Machine-learning estimates, not calculations

polar orthorhombic HfO2, I-on-O substitution in the first coordination shell of substitutional Ti on the Hf site; estimated HSE06 (remark: shallow levels aren't counted); thermodynamic -1/-3 level above the valence band: 5.49 eV